Values estimated by a neural network for possibly hypothetical materials:

We ran ML-r2SCAN0, of the electrons alone, at long wavelengths on monoclinic PbCF7 (space group #11) and found that its birefringence is 0.051. When monoclinic Sr3In2P4 (space group #15) (at 300 K) is calculated with ML-r2SCAN, the heat-carrier mean free path (median) is 35.0 nm. We ran ML-HSE06 on triclinic C16H13Cl2P (space group #2) and found that its estimated minimum direct band gap is 4.19 eV. When La3MnAl3Ge2 (space group P-62m) is calculated with ML-r2SCAN, the universal anisotropic index is 0.83.